Estimated by a model fitted to DFT

formula	method	remark	W_sep [J m-2]
tetragonal TiGa3 (101)/chalcopyrite CaGeN2 (110)	ML-r2SCAN+rVV10	this method failed a lab check: work of separation	2.1
cubic CoAl (110)/cubic Co2MnGa (111)	ML-r2SCAN+rVV10	-	4.3
tetragonal CrO2 (101)/bcc W (110)	ML-r2SCAN+rVV10	-	3.6
B27-TiB (210)/cubic TaN (100)	ML-r2SCAN+rVV10	-	4.2
P63/m Nb3Se4(10-10) on Fd-3m LuRh2(100)	ML-r2SCAN+rVV10	-	2.1
tetragonal WSi2 (110)/hexagonal Hf5Ge3 (10-11)	ML-r2SCAN+rVV10	-	3.5
P63/mmc ScTe(10-13) on Fm-3m Ac(111)	ML-r2SCAN+rVV10	-	1.4
CsCl-type YbIn (100)/zinc-blende ZnTe (100)	ML-r2SCAN+rVV10	this method failed a lab check: work of separation	1.6
R3m NiS(02-21) on P31c Ge3N4(10-10)	ML-r2SCAN+rVV10	this method failed a lab check: work of separation	1.4
P-3m1 Ni2In3(0001) on Pm-3n Nb3Sn(100)	ML-r2SCAN+rVV10	-	2.9
CsCl-type NdHg (100)/orthorhombic CoGe2 (201)	ML-r2SCAN+rVV10	-	2.8
P4/nmm TaMoN(001) on F-43m InP(100)	ML-r2SCAN+rVV10	this method failed a lab check: work of separation	1.3
cubic GeTe (100)/scheelite-type HfGeO4 (001)	ML-r2SCAN+rVV10	-	0.3
Fm-3m HfB12(100) on Pm-3m VIr3(110)	ML-r2SCAN+rVV10	-	5.4
hexagonal InN (11-20)/fluorite-type HgF2 (110)	ML-r2SCAN+rVV10	-	1.9
cubic TiW (110) [bcc (110)]/cubic VN (100)	ML-r2SCAN+rVV10	-	3.7